Estimated by a model fitted to DFT

When Ga on the Si site complexed with interstitial Fe (Ga$_{\mathrm{Si}}$–Fe$_{\mathrm{i}}$) in 4H-SiC is calculated with estimated HSE06 hybrid DFT, the complex binding energy (energy released on pairing) for (Ga$_{\mathrm{Si}}$–Fe$_{\mathrm{i}}$)$^{×}$ formed from Ga$_{\mathrm{Si}}$′ + Fe$_{\mathrm{i}}^{•}$ is 0.74 eV.
When Li on the Hf site complexed with S on the O site (Li$_{\mathrm{Hf}}$–S$_{\mathrm{O}}$) in monoclinic HfO$_{2}$ is calculated with surrogate HSE06 hybrid DFT, the complex binding energy (energy released on pairing) for (Li$_{\mathrm{Hf}}$–S$_{\mathrm{O}}$)′ formed from Li$_{\mathrm{Hf}}$′′′ + S$_{\mathrm{O}}^{••}$ is 3.16 eV.